Estimated by a model fitted to DFT

[surrogate HSE06] baddeleyite-type hafnium oxide, tellurium–vacancy complex (Te_O–V_Hf): E_b (Fermi level at the host's own trapped hole's level, isolated defects minus complex) = 5.22 eV
[ML-estimated r2SCAN] bcc molybdenum, barium–vacancy pair moving on the molybdenum sublattice: migration barrier = 1.9 eV
[ML-HSE06] 4H-silicon carbide, arsenic–iron complex (As_Si–Fe_Si) (remark: shallow levels aren't counted): (−/0) defect level above the top of the valence band = 2.68 eV
[surrogate HSE06] corundum (alumina), hafnium–rhenium complex (Hf_Al–Re_Al): E_b (Hf_Al (q = +1) + Re_Al (q = +1) → (Hf_Al-Re_Al) (q = +2), isolated defects minus complex) = -0.17 eV
[ML-estimated HSE06] diamond-cubic germanium, arsenic–magnesium complex (As_Ge–Mg_Ge): E_b (neutral defects, isolated defects minus complex) = 1.77 eV
[ML-estimated HSE06] 2H-molybdenum disulfide, oxygen–zinc complex (O_S–Zn_Mo) (remark: shallow levels aren't counted): (−/0) defect level above the top of the valence band = 0.3 eV
[ML-HSE06] zincblende indium phosphide (F-43m), arsenic–lithium complex (As_In–Li_In): E_b (As_In (q = +2) + Li_In (q = -2) → (As_In-Li_In) (q = 0), isolated defects minus complex) = 1.22 eV
[ML-estimated HSE06] rhombohedral LaAlO3 (R-3c), Ag on Al's site next to Be on Al's site: E_b (Ag_Al (q = +1) + Be_Al (q = +1) → (Ag_Al-Be_Al) (q = +2), isolated defects minus complex) = 0.64 eV
[ML-HSE06] alpha-quartz SiO2 (P3221), C on Si's site next to interstitial Li: E_b (C_Si (q = 0) + Li_i (q = -1) + e⁻ → (C_Si-Li_i) (q = -2), isolated defects minus complex) = 2.4 eV
[ML-HSE06] CuAu-I ordered In0.5Ga0.5As, oxygen–yttrium complex (O_As–Y_Ga), alloy in an ordered configuration: E_b (O_As (q = +1) + Y_Ga (q = 0) → (O_As-Y_Ga) (q = +1), isolated defects minus complex) = 0.84 eV
[estimated HSE06] monoclinic ordered Hf0.5Zr0.5O2 (Pc), lanthanum–phosphorus complex (La_Zr–P_Hf), alloy in an ordered configuration: E_b (La_Zr (q = +1) + P_Hf (q = +1) → (La_Zr-P_Hf) (q = +2), isolated defects minus complex) = 0.77 eV
[ML-predicted HSE06] tetragonal hafnium silicate (HfSiO4) (I41/amd), carbon–yttrium complex (C_O–Y_Si) (remark: shallow levels aren't counted): (0/+) defect level above the top of the valence band = 3.57 eV
[estimated HSE06] hexagonal La2O3 (P-3m1), Si on La's site next to interstitial Co: E_b (Si_La (q = -1) + Co_i (q = 0) → (Si_La-Co_i) (q = -1), isolated defects minus complex) = 1.07 eV
[estimated HSE06] m-zirconia, calcium–tellurium complex (Ca_Zr–Te_O): E_b (n-type limit, E_F = E_c, isolated defects minus complex) = 0.44 eV
[ML-predicted HSE06] h-BN (P63/mmc), Sb on B's site next to interstitial Cu: E_b (Sb_B (q = +2) + Cu_i (q = +1) → (Sb_B-Cu_i) (q = +3), isolated defects minus complex) = -1.35 eV
[surrogate HSE06] zincblende gallium arsenide, tungsten–vacancy complex (W_Ga–V_As): E_b (neutral defects, isolated defects minus complex) = 1.86 eV